Surrogate-model predictions

β-silicon nitride (P6₃/m, No. 176), pair made of Y incorporated on the Si sublattice and an O interstitial defect / ML-predicted HSE / Eb (positive if bound) for EF at the VBM 1.32 eV
monoclinic gallium oxide, pair made of In incorporated on the Ga sublattice and K incorporated on the Ga sublattice / surrogate HSE / Eb (positive if bound) for neutral pair from neutral constituents 0.09 eV
4H-SiC (P63mc), Ga on Si's site next to La on Si's site / ML-predicted HSE / Eb (positive if bound) for EF at the VBM 0.49 eV
wurtzite AlN (P63mc), interstitial Al next to interstitial K / ML-predicted HSE / Eb (positive if bound) for Alᵢ• + Kᵢ• -> (Alᵢ–Kᵢ)•• 0.1 eV
magnesium oxide, pair made of N incorporated on the O sublattice and a Co interstitial defect / ML-HSE / Eb (positive if bound) for N_O′ + Coᵢ× -> (N_O–Coᵢ)′ 0.44 eV
quartz-type germanium dioxide, pair made of a Li interstitial defect and a native O interstitial / surrogate HSE / Eb (positive if bound) for neutral pair from neutral constituents 2.99 eV
antiferrodistortive strontium titanate, pair made of Fe incorporated on the Sr sublattice and Sc incorporated on the Ti sublattice / estimated HSE / Eb (positive if bound) for EF at midgap 0 eV
monoclinic hafnium oxide, pair made of Y incorporated on the Hf sublattice and a native O interstitial / surrogate HSE / Eb (positive if bound) for Y_Hf× + Oᵢ•• -> (Y_Hf–Oᵢ)•• 0.72 eV